Machine-learning estimates, not calculations

crystal, functional, remark, result
interface between RuAl(110) and rutile-structured TiO₂(110), ML-estimated r2SCAN+rVV10, this method failed a lab check: a work of adhesion's change between two substrates, separation work 1.64 J/m²
ZrGe₂(001) on a Nb₃Si₂(100) substrate, ML-estimated r2SCAN+rVV10, -, ideal work of separation (W_sep) 3.09 J/m²
Cmcm CaTi2O4(021) on P63/mmc Nb2AlC(0001), ML-estimated r2SCAN+rVV10, -, ideal work of separation (W_sep) 3.62 J/m²
YB₁₂(110) on a Sr₂B₂O₅(001) substrate, ML-estimated r2SCAN+rVV10, this method failed a lab check: work of separation, ideal work of separation (W_sep) 1.38 J/m²
Tb(0001) on a TbVO₄(100) substrate, ML-estimated r2SCAN+rVV10, this method failed a lab check: work of separation, ideal work of separation (W_sep) 2.25 J/m²
I4/mmm Ba3In2O6(001) on Pnma MoO3(100), ML-estimated r2SCAN+rVV10, -, ideal work of separation (W_sep) 0.36 J/m²
Mo(110) on a ZrTe₅(021) substrate, ML-estimated r2SCAN+rVV10, -, ideal work of separation (W_sep) 2.15 J/m²
TmTl(100) on a Mg₂Si(111) substrate, ML-estimated r2SCAN+rVV10, this method failed a lab check: work of separation, ideal work of separation (W_sep) 1.61 J/m²
Ti₄O₅(100) on a KSnAs(101̄0) substrate, ML-estimated r2SCAN+rVV10, this method failed a lab check: work of separation, ideal work of separation (W_sep) 0.98 J/m²
Fm-3m GeTe(110) on P4mm BaTiO3(210), ML-estimated r2SCAN+rVV10, -, ideal work of separation (W_sep) 0.79 J/m²
P6/mmm YB2(11-20) on I4/mcm Pt3Ge(112), ML-estimated r2SCAN+rVV10, -, ideal work of separation (W_sep) 4.59 J/m²
CrSb(101̄0) on an Er₂O₂Se(0001) substrate, ML-estimated r2SCAN+rVV10, this method failed a lab check: work of separation, ideal work of separation (W_sep) 0.86 J/m²
I-4 Cu2ZnSnS4(100) on P2/c GdTaO4(001), ML-estimated r2SCAN+rVV10, -, ideal work of separation (W_sep) 0.89 J/m²
P63/mcm Hf5Si3(0001) on Fm-3m Li2S(111), ML-estimated r2SCAN+rVV10, this method failed a lab check: work of separation, ideal work of separation (W_sep) 1.32 J/m²
Ti₄O₅(101) on a PbSe(110) substrate, ML-estimated r2SCAN+rVV10, this method failed a lab check: work of separation, ideal work of separation (W_sep) 1.66 J/m²
Fm-3m Al(100) on Pm-3m ZrIr3(110), ML-estimated r2SCAN+rVV10, -, ideal work of separation (W_sep) 5.51 J/m²
Hf₂Ge(101) on an As₂Te₃(100) substrate, ML-estimated r2SCAN+rVV10, this method failed a lab check: work of separation, ideal work of separation (W_sep) 1.95 J/m²
Co₂B(110) on a TaB₂(0001) substrate, ML-estimated r2SCAN+rVV10, -, ideal work of separation (W_sep) 5.38 J/m²
NbRu(101) on an YNiSb(110) substrate, ML-estimated r2SCAN+rVV10, this method failed a lab check: work of separation, ideal work of separation (W_sep) 3.18 J/m²
MgCu₂(100) on a Hf(101̄0) substrate, ML-estimated r2SCAN+rVV10, -, ideal work of separation (W_sep) 3.47 J/m²
YMg(110) on a NiAl(110) substrate, ML-estimated r2SCAN+rVV10, -, ideal work of separation (W_sep) 2.51 J/m²
interface between Fe(110) and HfGeO₄(112), ML-estimated r2SCAN+rVV10, this method failed a lab check: a work of adhesion's change between two substrates, separation work 2.31 J/m²
Fm-3m Ir(111) on Pmn21 AgCd2GaS4(100), ML-estimated r2SCAN+rVV10, this method failed a lab check: work of separation, ideal work of separation (W_sep) 1.79 J/m²
WTe₂(001) on a NbP(001) substrate, ML-estimated r2SCAN+rVV10, -, ideal work of separation (W_sep) 1.83 J/m²